Estimated by a model fitted to DFT

formula & symmetry & case & method & remark & result \\
\hline
4H-silicon carbide & P6$_3$mc & nearest-neighbor F$_{\mathrm{Si}}$–O$_{\mathrm{i}}$ pair & surrogate DFT-HSE06 & - & pair binding energy (positive means attraction) for E$_F$ at the CBM 2.4 eV \\
hafnium oxide & Pca2$_1$ & nearest-neighbor Lu$_{\mathrm{Hf}}$–Si$_{\mathrm{Hf}}$ pair & ML-estimated DFT-HSE06 & shallow levels aren't counted & (2+/1+) defect level above the top of the valence band 0.42 eV \\